Machine-learning estimates, not calculations

Q: What does surrogate HSE06 give for a complex of substitutional Sc on the Ca site and substitutional Y on the Ca site in calcium fluoride in Fm-3m?
A: The pairing energy for Sc(Ca)^- + Y(Ca)^- → (Sc(Ca)-Y(Ca))^2- (isolated defects minus complex) is -0.08 eV.

Q: What does estimated HSE06 give for a complex of substitutional C on the O site and substitutional Li on the Y site in cubic yttrium oxide in Ia-3?
A: The pairing energy for C(O)^2+ + Li(Y)^2- → (C(O)-Li(Y))^0 (isolated defects minus complex) is 2.73 eV.

Q: What does ML-predicted HSE06 give for a complex of substitutional Ba on the Ga site and substitutional Si on the Ga site in beta-gallium oxide in C2/m?
A: The pairing energy for Ba(Ga)^- + Si(Ga)^+ → (Ba(Ga)-Si(Ga))^0 (isolated defects minus complex) is 0.64 eV.

Q: What does ML-HSE06 give for a complex of substitutional Cu on the Sn site and substitutional Y on the Sn site in romarchite (tin monoxide)?
A: The pairing energy for neutral pair from neutral constituents (isolated defects minus complex) is 0.78 eV.

Q: What does surrogate HSE06 give for a complex of substitutional Y on the Si site and an O interstitial in zinc-blende Si0.5Ge0.5 (compositionally ordered alloy)?
A: The pairing energy for E_F at the CBM (isolated defects minus complex) is 0.42 eV.

Q: What does ML-estimated HSE06 give for a complex of substitutional S on the C site and a Li interstitial in 4H-silicon carbide?
A: The pairing energy for E_F at the VBM (isolated defects minus complex) is -0.82 eV.

Task: estimate the estimated HSE06 result for a complex of substitutional Hf on the Ga site and substitutional O on the As site in zinc-blende gallium arsenide.
Answer: pairing energy for Hf(Ga)^+ + O(As)^- → (Hf(Ga)-O(As))^0 (isolated defects minus complex) 1.18 eV

Q: What does estimated HSE06 give for a complex of a F interstitial and a Li interstitial in germanium-I?
A: The pairing energy for F(i)^- + Li(i)^+ → (F(i)-Li(i))^0 (isolated defects minus complex) is 0.55 eV.

Q: What does ML-predicted HSE06 give for P on N's site next to Y on Ga's site in wurtzite GaN in P63mc?
A: The pairing energy for P(N)^+ + Y(Ga)^0 → (P(N)-Y(Ga))^+ (isolated defects minus complex) is -0.18 eV.

Task: estimate the estimated HSE06 result for a complex of substitutional Fe on the Hf site and substitutional P on the O site in monoclinic hafnium oxide in P2_1/c.
Answer: pairing energy for Fe(Hf)^- + P(O)^- → (Fe(Hf)-P(O))^2- (isolated defects minus complex) 0.52 eV

Q: What does surrogate HSE06 give for a complex of a substitutional Co impurity and a substitutional Ge impurity in carbon in Fd-3m?
A: The pairing energy for Co(C)^- + Ge(C)^0 → (Co(C)-Ge(C))^- (isolated defects minus complex) is -1.12 eV.

Q: What does surrogate HSE06 give for a complex of substitutional Cd on the Ga site and Zn on the Ga site in IGZO in P2/m (compositionally ordered alloy)?
A: The pairing energy for Cd(Ga)^0 + Zn(Ga)^- → (Cd(Ga)-Zn(Ga))^- (isolated defects minus complex) is 0.17 eV.

Q: What does ML-HSE06 give for a complex of substitutional P on the Si site and substitutional Te on the O site in quartz (silica) in P3_221?
A: The pairing energy for P(Si)^+ + Te(O)^0 → (P(Si)-Te(O))^+ (isolated defects minus complex) is 0.7 eV.

Q: What does surrogate HSE06 give for a complex of substitutional In on the Al site and a Na interstitial in sapphire (alumina)?
A: The pairing energy for In(Al)^0 + Na(i)^+ → (In(Al)-Na(i))^+ (isolated defects minus complex) is 0.09 eV.

Q: What does ML-predicted HSE06 give for a complex of a vacant Al site and a vacant Al site in wurtzite aluminum nitride in P6_3mc?
A: The pairing energy for Va(Al)^3- + Va(Al)^2- → (Va(Al)-Va(Al))^5- (isolated defects minus complex) is -1.85 eV.

Task: estimate the surrogate HSE06 result for Sb on Si's site next to Ti on Hf's site in HfSiO4 in I41/amd.
Answer: pairing energy for Sb(Si)^+ + Ti(Hf)^0 → (Sb(Si)-Ti(Hf))^+ (isolated defects minus complex) 0.24 eV

Q: What does surrogate HSE06 give for a complex of substitutional Ca on the Ga site and substitutional Sr on the Ga site in cubic gallium antimonide?
A: The pairing energy for Ca(Ga)^- + Sr(Ga)^- + 2 h⁺ → (Ca(Ga)-Sr(Ga))^0 (isolated defects minus complex) is 0.01 eV.

Q: What does surrogate HSE06 give for a complex of substitutional Hf on the In site and substitutional W on the In site in cubic indium oxide?
A: The pairing energy for Hf(In)^+ + W(In)^3+ → (Hf(In)-W(In))^4+ (isolated defects minus complex) is -0.91 eV.

Task: estimate the ML-HSE06 result for a complex of substitutional Ga on the B site and a vacant B site in zinc-blende boron arsenide.
Answer: pairing energy for Ga(B)^0 + Va(B)^- → (Ga(B)-Va(B))^- (isolated defects minus complex) 0.52 eV

Task: estimate the estimated HSE06 result for a complex of substitutional F on the O site and substitutional Ti on the Ge site in rutile germanium dioxide in P4_2/mnm.
Answer: pairing energy for F(O)^+ + Ti(Ge)^0 → (F(O)-Ti(Ge))^+ (isolated defects minus complex) 0.12 eV

Q: What does ML-HSE06 give for a complex of substitutional Mg on the Zr site and a vacant Zr site in m-zirconia?
A: The pairing energy for Mg(Zr)^2- + Va(Zr)^0 → (Mg(Zr)-Va(Zr))^2- (isolated defects minus complex) is 0.6 eV.

Q: What does surrogate HSE06 give for a complex of a vacant Zr site and a Be interstitial in ordered Hf0.5Zr0.5O2 in Pc (compositionally ordered alloy)?
A: The pairing energy for Va(Zr)^2- + Be(i)^2+ → (Va(Zr)-Be(i))^0 (isolated defects minus complex) is 2.88 eV.

Q: What does estimated HSE06 give for In on Zn's site next to Zn on O's site in wurtzite ZnO in P63mc?
A: The pairing energy for In(Zn)^+ + Zn(O)^4+ → (In(Zn)-Zn(O))^5+ (isolated defects minus complex) is -1.63 eV.

Q: What does surrogate HSE06 give for a complex of substitutional Br on the O site and a C interstitial in periclase (magnesium oxide)?
A: The pairing energy for neutral pair from neutral constituents (isolated defects minus complex) is 2.71 eV.